Q: What does ML-r2SCAN+rVV10 give for MAX-phase Ti2GaN(0001) on hexagonal Pd2Si(10-10) (remark: this method failed a lab check)?
A: The work of separation W_sep is 4.5 J/m2.

Task: estimate the ML-r2SCAN+rVV10 result for rhombohedral RbLuO2(10-14) on trigonal CaMg2As2(0001) (remark: this method failed a lab check).
Answer: work of separation W_sep 0.9 J/m2

Q: What does ML-r2SCAN+rVV10 give for Fm-3m Pt(111) on Pnma NiSi(111) (remark: this method failed a lab check)?
A: The work of separation W_sep is 4.4 J/m2.

Task: estimate the ML-r2SCAN+rVV10 result for cubic TiW(100) [bcc (100)] on fcc Ag(100), coincidence cell 2 (remark: this method failed a lab check).
Answer: work of separation W_sep 2.8 J/m2

Q: What does ML-r2SCAN+rVV10 give for Fm-3m Ir(111) on Fm-3m NaCl(100), fit 2 (remark: this method failed a lab check)?
A: The work of separation W_sep is 0.5 J/m2.

Task: estimate the ML-r2SCAN+rVV10 result for orthorhombic Na2PtO2(010) on trigonal MgCl2(0001) (remark: this method failed a lab check).
Answer: work of separation W_sep 0.3 J/m2

Q: What does ML-r2SCAN+rVV10 give for stannite Cu2CdGeTe4(001) on trigonal CaZn2As2(10-11) (remark: this method failed a lab check)?
A: The work of separation W_sep is 0.6 J/m2.

Task: estimate the ML-r2SCAN+rVV10 result for orthorhombic TiSi(110) on tetragonal InGaSb2(001) [zincblende (100)] (remark: this method failed a lab check).
Answer: work of separation W_sep 1.4 J/m2

Task: estimate the ML-r2SCAN+rVV10 result for Fd-3m HfMo2(100) on P21 HfZrO4(001) [ferroelectric hafnia (100)] (remark: this method failed a lab check).
Answer: work of separation W_sep 2.9 J/m2

Task: estimate the ML-r2SCAN+rVV10 result for fcc Ag(100) on X1-La2SiO5(100) (remark: this method failed a lab check).
Answer: work of separation W_sep 0.8 J/m2

Task: estimate the ML-r2SCAN+rVV10 result for P-3m1 SiTe2(0001) on C2/c Ba2MgO3(010) (remark: this method failed a lab check).
Answer: work of separation W_sep 0.4 J/m2

Q: What does ML-r2SCAN+rVV10 give for Pnnm InS(010) on I-42m Cu2ZnSiTe4(001) (remark: this method failed a lab check)?
A: The work of separation W_sep is 0.5 J/m2.